Estimated by a model fitted to DFT

Calculations on Cmcm Pd3S(001) on C2/c Ta2O5(100) with surrogate r2SCAN+rVV10 (remark: this method failed a lab check: work of separation) yield an ideal work of separation (W_sep) of 1.01 J m⁻².
With surrogate r2SCAN+rVV10, we obtain for hexagonal CdS(112̄0) covered by K₂SnCl₆(100) an ideal work of separation (W_sep) of 0.32 J m⁻².
Calculations on HfMo₂(111) covered by Pt₃Si(110) with surrogate r2SCAN+rVV10 yield an ideal work of separation (W_sep) of 5.59 J m⁻².
Calculations on P63mc PbI2(0001) [4H polytype] on P63/m Si3N4(0001) with surrogate r2SCAN+rVV10 yield an ideal work of separation (W_sep) of 0.5 J m⁻².
Calculations on Mn₃Ga(001) covered by LuRh₂(110) with surrogate r2SCAN+rVV10 yield an ideal work of separation (W_sep) of 3.86 J m⁻².
With surrogate r2SCAN+rVV10, we obtain for VRh₃(111) covered by Rh(100) an ideal work of separation (W_sep) of 5.05 J m⁻².
Calculations on BaSrTi₂O₆(100) [perovskite (110)] covered by Ag(110) with surrogate r2SCAN+rVV10 (remark: this method failed a lab check: work of separation) yield an ideal work of separation (W_sep) of 0.91 J m⁻².
With surrogate r2SCAN+rVV10, we obtain for TiSi₂(010) (Fddd) covered by MnPd(001) an ideal work of separation (W_sep) of 3.14 J m⁻².